Output of a DFT surrogate for real and hypothetical materials (not simulated directly).

At the ML-r2SCAN+U level, orthorhombic Zr3Co2O8 (Amm2) shows an incompressibility K of 162 GPa. At the ML-r2SCAN+rVV10 level, triclinic Si9H6FSeO3S (P-1) shows an incompressibility K of 14 GPa. According to ML-r²SCAN, triclinic Y6MgZrSi7O26 (P1) has an incompressibility K of 134 GPa. According to ML-r2SCAN+rVV10, monoclinic Rb2NpO2Cl4 (C2/m) has an incompressibility K of 18 GPa. At the ML-r2SCAN+rVV10 level, orthorhombic P8H9IO2 (Cmc21) shows an incompressibility K of 9 GPa. At the ML-r²SCAN level, orthorhombic In2Ta2O5 (Imm2) shows an incompressibility K of 64 GPa. According to ML-r²SCAN, cubic Ti6Ga7Al16 (Fm-3m) has an incompressibility K of 107 GPa. At the ML-r²SCAN level, cubic Mg2TmReO6 (Fm-3m) shows an incompressibility K of 182 GPa. At the ML-r2SCAN+rVV10 level, orthorhombic Ba2CuZrO5 (Cmc21) shows an incompressibility K of 80 GPa. At the ML-r²SCAN level, NaV3O8 (P21/m) shows an incompressibility K of 36 GPa. At the ML-r²SCAN level, tetragonal Ti2Nb3Cu2 (I4/mmm) shows an incompressibility K of 151 GPa. At the ML-r²SCAN level, tetragonal LaPtIn5 (P4/mmm) shows an incompressibility K of 70 GPa. According to ML-r²SCAN, hexagonal YIn6Si2 (P-62m) has an incompressibility K of 54 GPa. At the ML-r²SCAN level, tetragonal LaNi9Si2 (I41/amd) shows an incompressibility K of 182 GPa. According to ML-r2SCAN+rVV10, rhombohedral tetrapotassium cadmium hexachloride (R-3c) has an incompressibility K of 22 GPa. At the ML-r²SCAN level, YHfPd6 (P3m1) shows an incompressibility K of 162 GPa. According to ML-r²SCAN, rhombohedral zinc metasilicate (R-3c) has an incompressibility K of 246 GPa. According to ML-r²SCAN, CaZn11Si (P-3) has an incompressibility K of 79 GPa. At the ML-r2SCAN+rVV10 level, monoclinic SrGe2Bi (P21/m) shows an incompressibility K of 42 GPa. According to ML-r²SCAN, monoclinic La2V2N5 (C2/m) has an incompressibility K of 143 GPa. According to ML-r²SCAN, CaCu4Zn (Cmmm) has an incompressibility K of 96 GPa. At the ML-r²SCAN level, rhombohedral V2IrN (R3m) shows an incompressibility K of 299 GPa. According to ML-r²SCAN, rhombohedral Al2CdIn2Ir (R-3m) has an incompressibility K of 75 GPa. According to ML-r²SCAN, trigonal Sc8Si3O4F (P-3m1) has an incompressibility K of 118 GPa. At the ML-r²SCAN level, Mo3Ge2 (R-3c) shows an incompressibility K of 218 GPa. According to ML-r²SCAN, trigonal Y2InGaN4 (P3m1) has an incompressibility K of 151 GPa. At the ML-r²SCAN level, hexagonal Nd3Zr3Cu2Ni4Ge6 (P6/m) shows an incompressibility K of 118 GPa. At the ML-r²SCAN level, monoclinic ZnRhO4 (P2/c) shows an incompressibility K of 157 GPa. At the ML-r²SCAN level, trigonal CaMgFeGeN (P3m1) shows an incompressibility K of 77 GPa. At the ML-r²SCAN level, orthorhombic ZnPd2PtO6 (Cmmm) shows an incompressibility K of 200 GPa. According to ML-r2SCAN+rVV10, tetragonal AuIn4Te5 (I4/mmm) has an incompressibility K of 55 GPa. At the ML-r²SCAN level, cubic PtCu4Ag (F-43m) shows an incompressibility K of 170 GPa.